| crystal | symmetry | functional | (ρλ)_max (worst transport axis) [×10⁻¹⁶ Ω m²] |
|---|---|---|---|
| GeSb2Te5 | C2/m | ML-r2SCAN+rVV10 | 111 |
| Zr2SnSb2 | P4/mbm | ML-r2SCAN | 29.5 |